Surrogate-model predictions

## Cmc21 MoP2(010) on R-3m TlBiTe2(10-14)
surrogate r2SCAN+rVV10 results
remark: this method failed a lab check: work of separation
work of interfacial separation: 0.63 J m⁻²

## SrPd2(111) on a Hf2Ge(112) substrate
surrogate r2SCAN+rVV10 results
work of interfacial separation: 3.04 J m⁻²

## ScPd3(100) on a PtSb(10-10) substrate
surrogate r2SCAN+rVV10 results
work of interfacial separation: 2.4 J m⁻²

## YGe(010) on a ThSe2(101) substrate
surrogate r2SCAN+rVV10 results
remark: this method failed a lab check: work of separation
work of interfacial separation: 1.16 J m⁻²

## Zr5Al3C(10-10) on a hexagonal La(0001) substrate
surrogate r2SCAN+rVV10 results
work of interfacial separation: 2.43 J m⁻²

## HfTe2(0001) on a NdCuS2(001) substrate
surrogate r2SCAN+rVV10 results
remark: this method failed a lab check: work of separation
work of interfacial separation: 0.3 J m⁻²

## ScS(100) on a Li2CeP2(0001) substrate
surrogate r2SCAN+rVV10 results
remark: this method failed a lab check: work of separation
work of interfacial separation: 0.8 J m⁻²

## Pnma NiSi(011) on P63/mmc Pm(0001)
surrogate r2SCAN+rVV10 results
work of interfacial separation: 3.52 J m⁻²

## CdCN2(11-20) on a KBr(110) substrate
surrogate r2SCAN+rVV10 results
work of interfacial separation: 0.62 J m⁻²

## TiB2(10-12) on an As2O5(100) substrate
surrogate r2SCAN+rVV10 results
remark: this method failed a lab check: work of separation
work of interfacial separation: 5.33 J m⁻²

## HoTl(111) on a MgF2(101) substrate
surrogate r2SCAN+rVV10 results
remark: this method failed a lab check: work of separation
work of interfacial separation: 0.99 J m⁻²

## Cu3Au(110) on a CuS(0001) substrate
surrogate r2SCAN+rVV10 results
work of interfacial separation: 1.86 J m⁻²

## PdTe(0001) on an ε-GaSe(0001) substrate
surrogate r2SCAN+rVV10 results
remark: this method failed a lab check: work of separation
work of interfacial separation: 0.31 J m⁻²

## TaMoN(001) on a BiInO3(010) substrate
surrogate r2SCAN+rVV10 results
remark: this method failed a lab check: work of separation
work of interfacial separation: 1.79 J m⁻²

## P63/mmc Ta2GaC(0001) on P63/mcm Zr5Al3C(10-10)
surrogate r2SCAN+rVV10 results
work of interfacial separation: 4.32 J m⁻²

## ScAlN2(100) [wurtzite (11-20)] on a NiSi3P4(101) substrate
surrogate r2SCAN+rVV10 results
work of interfacial separation: 1.63 J m⁻²

## P63/mmc MnSb(10-10) on Pm-3m CsAu(110)
surrogate r2SCAN+rVV10 results
remark: this method failed a lab check: work of separation
work of interfacial separation: 0.75 J m⁻²

## MnAl(001) on a Co2B(101) substrate
surrogate r2SCAN+rVV10 results
work of interfacial separation: 4.37 J m⁻²

## ScPtSb(100) on a hexagonal CdSe(10-10) substrate
surrogate r2SCAN+rVV10 results
work of interfacial separation: 0.97 J m⁻²

## LiPb(10-11) on a V2C(110) substrate
surrogate r2SCAN+rVV10 results
work of interfacial separation: 2.69 J m⁻²

## HoTl(100) on a CuAu(001) substrate
surrogate r2SCAN+rVV10 results
work of interfacial separation: 3.54 J m⁻²

## Pm-3m TaIr3(110) on I4/mmm Dy2O2Te(103)
surrogate r2SCAN+rVV10 results
remark: this method failed a lab check: work of separation
work of interfacial separation: 2.22 J m⁻²

## P42/mnm RuO2(110) on P4/nmm BiOI(001)
surrogate r2SCAN+rVV10 results
remark: this method failed a lab check: work of separation
work of interfacial separation: 0.37 J m⁻²

## P4/mmm FePt(101) on R-3m RbNdO2(0001)
surrogate r2SCAN+rVV10 results
remark: this method failed a lab check: work of separation
work of interfacial separation: 0.54 J m⁻²

## Nb5B6(010) on a Xe(110) substrate
surrogate r2SCAN+rVV10 results
remark: this method failed a lab check: work of separation
work of interfacial separation: 0.36 J m⁻²

## P-3m1 Ag2F(01-11) on P63/mmc Co(10-10)
surrogate r2SCAN+rVV10 results
work of interfacial separation: 1.94 J m⁻²

## K3Bi(0001) on an InSe(0001) [P6_3/mmc] substrate
surrogate r2SCAN+rVV10 results
work of interfacial separation: 0.33 J m⁻²

## Sc5Ge3(10-10) on a Ba3P4(010) substrate
surrogate r2SCAN+rVV10 results
remark: this method failed a lab check: work of separation
work of interfacial separation: 1.52 J m⁻²

## I4/mcm SrS2(001) on Fd-3m ZnGa2O4(100)
surrogate r2SCAN+rVV10 results
work of interfacial separation: 2 J m⁻²

## YAg(110) on a LuRh2(111) substrate
surrogate r2SCAN+rVV10 results
work of interfacial separation: 3.62 J m⁻²

## Imma BaAg2(011) on Pm-3m Ti3AlC(111)
surrogate r2SCAN+rVV10 results
work of interfacial separation: 1.9 J m⁻²

## Ti2AlN(10-10) on a SrMnO3(110) substrate
surrogate r2SCAN+rVV10 results
remark: this method failed a lab check: work of separation
work of interfacial separation: 2.38 J m⁻²